Au3 Cu1 I1 Nb1 in #2 by ML-r²SCAN+rVV10 → shear elastic modulus 19.5 GPa
V4Mn5Al in P4/mmm by ML-r2SCAN → shear elastic modulus 81 GPa
Fe1 Ga1 Mg4 Pd1 Pt1 Zn6 in #216 by ML-r2SCAN → shear elastic modulus 43.0 GPa
As2 Co1 Fe1 Sb2 Sc1 Y1 in #99 by ML-r²SCAN+rVV10 → shear elastic modulus 45.0 GPa